- MoRh6Pt2 (C2/m): ML-r2SCAN (remark: without LO-TO splitting) maximum zone-center phonon frequency (no LO-TO splitting) 245 cm⁻¹
- C$_{34}$H$_{31}$NO$_{2}$ (P1): ML-HSE06 (remark: without LO-TO splitting) maximum zone-center phonon frequency (no LO-TO splitting) 3207 cm⁻¹
- H22C24S2NClO5 (C2/m): ML-r2SCAN+rVV10 (remark: without LO-TO splitting) maximum zone-center phonon frequency (no LO-TO splitting) 3377 cm⁻¹
- Bi2OS2 (C2/m): ML-r2SCAN+rVV10 (remark: without LO-TO splitting) maximum zone-center phonon frequency (no LO-TO splitting) 563 cm⁻¹
- H3 Ni1 O7 S1 Sm1 (Pnma): ML-r2SCAN+U (remark: without LO-TO splitting) maximum zone-center phonon frequency (no LO-TO splitting) 3716 cm⁻¹
- LiCdGaO$_{3}$ (P$\bar{6}$): ML-r2SCAN (remark: without LO-TO splitting) maximum zone-center phonon frequency (no LO-TO splitting) 690 cm⁻¹
- Ca$_{3}$Ag$_{4}$Si$_{3}$ (Cm): ML-r2SCAN (remark: without LO-TO splitting) maximum zone-center phonon frequency (no LO-TO splitting) 337 cm⁻¹
- MgBe$_{4}$N$_{3}$ (P$\bar{3}$m1): ML-r2SCAN (remark: without LO-TO splitting) maximum zone-center phonon frequency (no LO-TO splitting) 941 cm⁻¹
- CuBe$_{4}$O$_{5}$ (P4$_{2}$/mmc): ML-r2SCAN+U (remark: without LO-TO splitting) maximum zone-center phonon frequency (no LO-TO splitting) 932 cm⁻¹
- BaTiGe$_{3}$O$_{9}$ (P$\bar{6}$c2): ML-r2SCAN (remark: without LO-TO splitting) maximum zone-center phonon frequency (no LO-TO splitting) 924 cm⁻¹
- Ba$_{3}$SeW$_{2}$O$_{9}$ (C2): ML-r2SCAN+U (remark: without LO-TO splitting) maximum zone-center phonon frequency (no LO-TO splitting) 903 cm⁻¹
- CH$_{2}$ScO$_{3}$ (P2$_{1}$): ML-r2SCAN+U+rVV10 (remark: without LO-TO splitting) maximum zone-center phonon frequency (no LO-TO splitting) 3543 cm⁻¹